rhombohedral Ba2NiRhGa6 (No. 166) by ML-DFT (r2SCAN) -> ratio of absorption cross-section to particle volume for a small sphere suspended in water at wavelengths of 400 to 700 nm 14.4 μm²/μm³
triclinic Cs4K2H12IrRh (No. 2) by ML-r²SCAN + SOC -> bandgap (r2SCAN, SOC included) 2.60 eV
LaPtPd3 (Cmcm) by ML-DFT (r2SCAN) -> ratio of absorption cross-section to particle volume for a small sphere suspended in water at wavelengths of 400 to 700 nm 13.6 μm²/μm³
Fm-3m NaI(100) on Pnma CsPbBr3(010) by ML-r²SCAN+rVV10 with HSE06 band edges -> conduction band offset Ec(NaI) − Ec(CsPbBr3) 2.15 eV
tetragonal Er3Pt2Si2N3 (No. 139) by ML-DFT (r2SCAN) -> spectral reflectance R(λ) at 450 nm 27.5 %
orthorhombic AuSi3 (No. 25) by ML-DFT (r2SCAN) -> cohesive energy Ec 4.20 eV/atom
monoclinic Sr6S5 (No. 12) by ML-r²SCAN+rVV10 -> Young's modulus 74 GPa
NASICON LiTi2(PO4)3 by ML-r²SCAN shifted to the HSE06 gap -> maximum theoretical PV efficiency for a 0.5-micrometer-thick absorber (direct absorption only) 0.1 %